Estimates for ideal, clean interfaces

Crystal  Functional  Remark  Work of separation W$_{sep}$ [J m⁻²]
tetragonal AgAlS$_{2}$(101) deposited on tetragonal Cu$_{2}$CdGeSe$_{4}$(001)  ML-estimated r²SCAN+rVV10  -  0.51
Pbcn W2C(010) on P-1 Ca2V2O7(100)  ML-estimated r²SCAN+rVV10  this method failed a lab check: work of separation  2.91
cubic FeRh(110) deposited on cubic CsBr(110)  ML-estimated r²SCAN+rVV10  this method failed a lab check: work of separation  0.65
cubic La(111) deposited on tetragonal AgGaS$_{2}$(101)  ML-estimated r²SCAN+rVV10  this method failed a lab check: work of separation  2.26
HfSi$_{2}$(111) (C49 structure) with a Tl(0001) overlayer  ML-estimated r²SCAN+rVV10  this method has passed no lab check, and failed one on pairs that react  1.24
tetragonal PtS(112) deposited on rhombohedral NaNO$_{3}$(10-14)  ML-estimated r²SCAN+rVV10  -  0.75
face-centered cubic Ag(100) deposited on cubic AuZn(100)  ML-estimated r²SCAN+rVV10  -  2.23
trigonal Ag$_{2}$F(10-10) deposited on TiO$_{2}$(100) [P4$_{2}$/mnm]  ML-estimated r²SCAN+rVV10  this method failed a lab check: work of separation  0.97
CsCl-type TbMg(100) deposited on α-Al(110)  ML-estimated r²SCAN+rVV10  -  2.45
face-centered cubic Au(110) deposited on chalcopyrite-type ZnSnSb$_{2}$(110)  ML-estimated r²SCAN+rVV10  this method failed a lab check: work of separation  1.54
orthorhombic InPO$_{4}$(112) deposited on tetragonal NiSi$_{3}$P$_{4}$(100)  ML-estimated r²SCAN+rVV10  -  0.73
rhombohedral HgIn(01-12) deposited on ferroelectric orthorhombic HfO$_{2}$(210)  ML-estimated r²SCAN+rVV10  this method failed a lab check: work of separation  0.93
Fm-3m MgO(100) on R-3m KHoS2(0001)  ML-estimated r²SCAN+rVV10  -  0.19
cubic Pd$_{3}$Sn(111) deposited on NaCl-type ThSe(100)  ML-estimated r²SCAN+rVV10  -  2.22
orthorhombic Ag$_{3}$Sn(001) deposited on rhombohedral KYS$_{2}$(10-11)  ML-estimated r²SCAN+rVV10  this method failed a lab check: work of separation  0.44
Pm-3m NiAl(110) on Fddd Ag2SeO4(011)  ML-estimated r²SCAN+rVV10  this method failed a lab check: work of separation  1.91